Approximate values from a learned model

According to an ML model of a dielectric-dependent hybrid + spin-orbit coupling, a PbTiO3/CaZrO3 heterostructure (substrate: CaZr0.5Ge0.5O3(001)) (remark: this method failed a lab check) has a hole barrier from the first layer into the second of 1.5 eV.
According to an ML model of a dielectric-dependent hybrid + spin-orbit coupling, a SrSnO3/Ag0.5K0.5TaO3 heterostructure (substrate: KTaO3(001)) (remark: this method failed a lab check) has a hole barrier from the first layer into the second of -0.8 eV.
According to an ML model of a dielectric-dependent hybrid + spin-orbit coupling, a β-Al0.25In0.25Ga1.5O3/β-Ga1.25Al0.75O3 heterostructure (substrate: β-Al1.5In0.25Ga0.25O3(−201)) (remark: this method failed a lab check) has a hole barrier from the first layer into the second of 0.3 eV.
At the ML model of a dielectric-dependent hybrid + spin-orbit coupling level, a PbTi0.25Zr0.75O3/KNbO3 heterostructure (substrate: Ba0.5Pb0.5Zr0.5Sn0.5O3(001)) (remark: this method failed a lab check) shows a hole barrier from the first layer into the second of 0.5 eV.